Approximate values from a learned model for possibly hypothetical materials

| formula | space group | system | functional | remark | result |
|---|---|---|---|---|---|
| TlBi7Ga16O36 | Pm | O vacancy, in the growth that favours it most | ML-r²SCAN with HSE06 band edges | further charges may be stable | ΔHf (EF = E_VBM + Eg/2) 0.80 eV |
| orthorhombic BaPbO3(110)/cubic ZrO2(111) heterointerface | - | - | ML-r²SCAN+rVV10 with HSE06 band edges | - | valence band offset (BaPbO3 relative to ZrO2) 0.40 eV |
| a-Ta0.45Si0.41Mg0.14O1.844N0.16 | - | - | ML-hybrid DFT (HSE06) | a learned potential made the glass | predicted band gap including tail states 4.24 eV |
| KTaxSb1−xO3 (x = 0.5)–LaScO3 heterointerface, coherently strained to (001)-oriented LaInO3 | - | - | an ML model of a dielectric-dependent hybrid+SOC | this method failed a lab check | valence band offset (KTa0.5Sb0.5O3 relative to LaScO3) -0.24 eV |
| cubic Ba4GeP4 | P-43n | - | ML-r²SCAN+rVV10 | - | directionally averaged lattice thermal conductivity κl at room temperature for a monoisotopic composition (Peierls–Boltzmann equation, r2SCAN) 2.12 W/m-K |
| monoclinic In3Ba6SiAs2 | P2_1 | - | ML-r²SCAN+rVV10 | without LO-TO splitting | highest Γ-point phonon frequency 238 cm⁻¹ |
| β-Ga2O3–β-(AlxGa1−x)2O3 (x = 0.125) heterointerface, coherently strained to (−201)-oriented β-Al1.25Ga0.75O3 | - | - | an ML model of a dielectric-dependent hybrid+SOC | this method failed a lab check | conduction band offset (β-Al0.25Ga1.75O3 relative to β-Ga2O3) 0.20 eV |
| cubic Mg3Zr | Pm-3m | - | ML-DFT (r2SCAN) | - | resistivity ρ at 300 K 19.9 uOhm cm |
| monoclinic Er2CaTe4 | P2/m | (1 0 -1) face | ML-r²SCAN+rVV10 | - | γ_surf 0.52 J/m2 |
| monolayer BiOBr on Sn(100) | - | - | ML-r²SCAN+rVV10 | - | unrelaxed work of adhesion 0.28 J/m2 |
| Os(10-10) contact to ML SnS2 | - | - | ML-r²SCAN+rVV10 with HSE06 band edges | this method failed a lab check | n-type SBH 0.84 eV |
| rhombohedral Bi5V2B3O17 | R3c | - | ML-DFT (r2SCAN) | - | effective mass (holes) 4.4 m0 |
| Fm-3m KCl(100) on P-31c Ti6O(10-10) | - | - | ML-r²SCAN+rVV10 | this method failed a lab check | ideal work of separation 0.81 J/m2 |
| α-Co2Si | - | - | ML-DFT (r2SCAN) | - | E_form -0.30 eV per atom |
| a-Sb18Bi10Te34S38 | - | - | ML-r²SCAN with HSE06's shift | a learned potential made the glass; this method failed a lab check | predicted Tauc optical gap 0.91 eV |
| triclinic W2Gd2O9 | P-1 | - | ML-hybrid DFT (HSE06) | - | ε_inf 4.37 |
| a-As11Ge10Se79 | - | - | ML-r²SCAN+rVV10 | a learned potential made the glass | formation energy per atom (E_form) -0.03 eV per atom |
| Hf3Rh5 deposited on ZnTe(001) | - | - | ML-DFT (r2SCAN) | - | specific interfacial energy 0.98 J/m2 |
| tetragonal CuPa | P4/nmm | - | ML-r²SCAN, quasi-harmonic to first order | - | average linear CTE at room temperature (r2SCAN) 10.2 ×10⁻⁶ K⁻¹ |
| CdTa2O6 | P42/mnm | neutral O vacancy, O-rich | ML-r²SCAN+U | - | defect formation energy 5.20 eV |
| monoclinic GaLiCl4 | P2_1/c | - | ML-hybrid DFT (HSE06) | - | predicted band gap 6.03 eV |
| tetragonal HfBa2S4 | I4/mmm | (1 1 0) face, from the bulk band edges | ML-hybrid DFT (HSE06) | - | VBM depth below vacuum 6.26 eV |
| monolayer WSe2 on Cu(111) | - | - | ML-r²SCAN+rVV10 | - | unrelaxed work of adhesion 0.78 J/m2 |
| tetragonal MnMg3Ho4 | P4/mmm | (1 0 4) face | ML-r²SCAN+rVV10 | - | γ_surf 1.17 J/m2 |